Compound	Space group	Method	Hole density-of-states effective mass [m0]
MgZnCdI3Br3	Cm	ML-r2SCAN	2.8
barium lanthanum chromium oxide (BaLaCr2O6)	Pmn21	ML-r2SCAN+U	6
K9Y6Sc2BiO18	P-3m1	ML-r2SCAN	6
potassium titanium selenide (K3TiSe3)	P21/c	ML-r2SCAN+rVV10	15
GdZrZnP3O12	I222	ML-r2SCAN	3.1
La4H20Ca6Y2O14	Fddd	ML-r2SCAN+rVV10	3.3
cesium lithium americium bromide (Cs2LiAmBr6)	Fm-3m	ML-r2SCAN+rVV10	6
Mg8NaKSb2P4	R-3m	ML-r2SCAN	1.9
MoB2S4	R3m	ML-r2SCAN+rVV10	1.2
potassium iron fluoride (KFe2F6)	Pnma	ML-r2SCAN+U	27
RuMo3SnLaO15	P3	ML-r2SCAN	14
Mg4NaAsP2	R-3m	ML-r2SCAN	2.2
calcium iron sulfide (Ca4FeS4)	P42/nmc	ML-r2SCAN+rVV10	6
S4H7In3FN2O12P3	P-1	ML-r2SCAN+rVV10	10
calcium tungsten molybdenum sulfide (CaWMo2S4)	P-1	ML-r2SCAN+rVV10	2.1
Na6H4O	Cmcm	ML-r2SCAN	10
Ca3SrNp2N6	P3121	ML-r2SCAN	5
BaScInS4	P21/m	ML-r2SCAN	1.3
lithium indium neptunium chloride (LiInNpCl6)	P-31c	ML-r2SCAN+rVV10	0.9
Gd3Na4Ge3O12Br	P-43n	ML-r2SCAN	21
LuO2H2Cl	C2	ML-r2SCAN+rVV10	2.7
lithium magnesium aluminum oxide (LiMg2AlO4)	Pmc21	ML-r2SCAN	7
Ir2Cu2ClF11	P2/c	ML-r2SCAN	9
GeMn3Te4	P-4m2	ML-r2SCAN+rVV10	2.3